Estimated by a model fitted to DFT

Within ML-estimated HSE, P on Y's site next to Ti on Y's site in cubic Y2O3 (space group Ia-3) (remark: shallow levels aren't counted) is found to have an ε(3−/4−) − Ev of 5.65 eV.